ScKTe2 [R-3m, #166], substitutional fluorine impurity at the tellurium site, in the growth regime where the defect forms most readily | ML-r2SCAN+rVV10 with HSE06 band edges (remark: further charges may be stable) | defect formation energy at mid-gap 0.8 eV
HfCuNaSe3 [Pnma, #62] | ML-r2SCAN | predicted energy band gap 0.6 eV
amorphous Se72Zr15Ti8S5 | ML-r2SCAN+rVV10 (remark: a learned potential made the glass) | Young's modulus 26 GPa
C15F10N4 [P-1, #2] | ML-r2SCAN+rVV10 | effective mass (holes) 6 m0
CaAs2Se4 [R-3m] | ML-r2SCANh | formation enthalpy -0.7 eV atom⁻¹
amorphous Sc2O3-Y2O3-Ta2O5 (molar ratio 45:43:12) | ML-r2SCAN+rVV10 (remark: a learned potential made the glass) | Young's modulus 125 GPa
LiICl4 [Pmm2], (113) surface | ML-r2SCAN | VBM depth below vacuum 7.1 eV
Au7Bi14Cu3Hf35La [P4mm, #99] | ML-r2SCAN+rVV10 | free-carrier plasma frequency 2.6 eV
CaSO4 [Pbcn] | ML-r2SCAN | shear modulus G 34 GPa
Ti2Os [P-3m1], (01-11) surface | ML-r2SCAN | E_vac − EF 4.4 eV
AlNbGa2 (114) surface [I4/mmm, #139] | ML-r2SCAN | specific surface energy 1.6 J/m²
amorphous SrO-SiO2-La2O3 (molar ratio 45.5:40.9:13.6) | an ML model of a learned potential | ρ 4.4 g/cm³
Al4Sn3Hg3B4O8 [Cmmm] | ML-optB86b-vdW | predicted energy band gap 0.0 eV
SnMgAsP [I2_12_12_1, #24], substitutional osmium impurity at the magnesium site | ML-HSE06 (remark: further charges may be stable) | (+1/0) donor level above the valence band 0.8 eV
CdTa2O6 [Pbcn], neutral O vacancy, O-rich | ML-r2SCAN | energy of formation 5.2 eV
Al2In8Si2IrRh3 [I-4m2, #119] | ML-r2SCAN | free-carrier plasma frequency 3.6 eV
Y3Pt2Au [P4/mmm], (112) surface | ML-r2SCAN | E_vac − EF 3.2 eV
V2Zn4O9 [P2_1, #4], substitutional manganese impurity at the zinc site | ML-HSE06 (remark: further charges may be stable) | (+1/0) donor level above the valence band 1.7 eV
InRhSc4 (210) surface [F-43m, #216] | ML-r2SCAN | specific surface energy 1.5 J/m²
SnLa3Te2 (01-14) surface [P-3m1, #164] | ML-RPBE | RPBE Ead(CO) -0.6 eV
TiSeS6 [P2/c, #13] | ML-HSE06 | electronic part of the relative permittivity (εel) 8
La3GaMnSe7 [P63], at 300 K | ML-r2SCAN+rVV10 | isotopically pure κph 1.3 W/mK
SnCuIrMg [F-43m, #216] | ML-r2SCAN | shear modulus G 35 GPa
Nb2FeNaO7 [P2_1/c, #14] | ML-r2SCAN+U | shear modulus G 60 GPa